crystal	functional	remark	result
interface of GeSn (Sn content 6.25%) with In0.25Al0.75As0.3125P0.6875, coherently strained to (110)-oriented In0.423Ga0.577As	ML-HSE06 + spin-orbit coupling	this method failed a lab check	valence band step from In0.25Al0.75As0.3125P0.6875 to Ge0.9375Sn0.0625 1.24 eV
interface of Al0.3125Ga0.6875As0.9375Sb0.0625 with Hg0.125Zn0.5Cd0.375S, coherently strained to (001)-oriented InP	ML-HSE06 + spin-orbit coupling	this method failed a lab check	valence band step from Hg0.125Zn0.5Cd0.375S to Al0.3125Ga0.6875As0.9375Sb0.0625 1.16 eV
interface of ZnMgS (Zn content 56.25%) with ZnS0.0625Se0.4375Te0.5, coherently strained to (001)-oriented Zn0.5625Mg0.4375S	ML-HSE06 + spin-orbit coupling	this method failed a lab check	valence band step from ZnS0.0625Se0.4375Te0.5 to Zn0.5625Mg0.4375S -1.90 eV
interface of InGaP (In content 56.25%) with aluminum arsenide, coherently strained to (001)-oriented Al0.1875Ga0.8125As0.125P0.875	ML-HSE06 + spin-orbit coupling	this method failed a lab check	valence band step from AlAs to In0.5625Ga0.4375P 0.11 eV
interface of Zn0.25Mg0.75S0.75Se0.25 with AlGaAs (Al content 50%), coherently strained to (001)-oriented Si0.5Ge0.5	ML-HSE06 + spin-orbit coupling	this method failed a lab check	valence band step from Al0.5Ga0.5As to Zn0.25Mg0.75S0.75Se0.25 -1.86 eV
interface of In0.4375Al0.5625As0.875P0.125 with SiGe (Ge content 81.25%), coherently strained to (110)-oriented Ge	ML-HSE06 + spin-orbit coupling	this method failed a lab check	valence band step from Si0.1875Ge0.8125 to In0.4375Al0.5625As0.875P0.125 -0.64 eV
interface of CdMgS (Cd content 25%) with InAsP (P content 43.75%), coherently strained to (001)-oriented GaAs	ML-HSE06 + spin-orbit coupling	this method failed a lab check	valence band step from InAs0.5625P0.4375 to Cd0.25Mg0.75S -2.17 eV
interface of SiGe (Ge content 15.625%) with GeSn (Sn content 6.25%), coherently strained to (001)-oriented Ge	ML-HSE06 + spin-orbit coupling	this method failed a lab check	valence band step from Ge0.9375Sn0.0625 to Si0.84375Ge0.15625 -0.58 eV
InAs/Al0.625Ga0.375As on GaAs0.25Sb0.75(001)	ML-HSE06 + spin-orbit coupling	this method failed a lab check	valence band step from Al0.625Ga0.375As to InAs 0.14 eV
interface of In0.3125Ga0.6875P0.5625Sb0.4375 with aluminum arsenide, coherently strained to (001)-oriented InAs0.8125P0.1875	ML-HSE06 + spin-orbit coupling	this method failed a lab check	valence band step from AlAs to In0.3125Ga0.6875P0.5625Sb0.4375 0.58 eV
interface of GaAsP (P content 31.25%) with aluminum phosphide, coherently strained to (110)-oriented GaAs	ML-HSE06 + spin-orbit coupling	this method failed a lab check	valence band step from AlP to GaAs0.6875P0.3125 0.84 eV
interface of SiGe (Ge content 50%) with Al0.5Ga0.5As0.1875P0.8125, coherently strained to (001)-oriented Si0.75Ge0.25	ML-HSE06 + spin-orbit coupling	this method failed a lab check	valence band step from Al0.5Ga0.5As0.1875P0.8125 to Si0.5Ge0.5 0.79 eV